Predictions of a model fitted to DFT for real and hypothetical materials (not first-principles results)

With ML-r2SCAN, quasi-harmonic to first order, we obtain for ZrVSi (space group I4/mmm) a mean linear thermal expansion coefficient at 300 K from r2SCAN of 7 ×10⁻⁶ K⁻¹.

Calculations on BaSe₂O₄·2H₂O (space group P2₁/c) with ML-r2SCAN+rVV10 (remark: without LO-TO splitting) yield an ω_max(Γ) of 3424 cm-1.